Estimates, from a fitted model

# ML-estimated bulk modulus [GPa]; ML-estimated linear thermal expansion coefficient [ppm/°C]
Ba0.92Ni4Sb6.73Sn5.27 90, 13
Fe4Bi2S9 (iron bismuth sulfide) 38, 14
MnH9Ba3O4I2 25, 21
Ga0.6Al8.4Rh2 120, 14
Mn1.8Al1.2O4 190, 7.0
Ta3Pd2N 270, 8
Ba4NdB3O10 76, 12
SrPb3Au2Se3F26 23, 24
LiTe (lithium telluride) 23, 27
C0.8I0.2 28, 21
Bi-Dy-Mn compound Bi2Dy6Mn 58, 12
SeSbO2Cl 28, 20
Zr8Al12SnC16 (zirconium aluminum tin carbide) 180, 7.3
Rh-Ir-Pt compound Rh0.2Ir0.8Pt 310, 7.7
Li6Zn10Te6Se7 45, 14
Mn0.9Fe0.1CoGe (manganese iron cobalt germanide) 130, 14